Values estimated by a neural network for materials that may not exist

Compound; Symmetry; Functional; Remark; Result
BaPbS₃; C2/c; ML-r²SCAN+rVV10; -; electron band mass 0.49 m_0
(110)-oriented SrCaTm₄O₈ surface; Pca2₁; ML-r²SCAN; 4f levels left out; ionization potential 4.81 eV